Rough figures, taken from calculations and perturbed at random

Q: What does approximate HSE06 give for a complex of the O vacancy and a vacant O site in rutile SnO2?
A: The Fermi-level-dependent binding energy at mid-gap is -0.43 eV.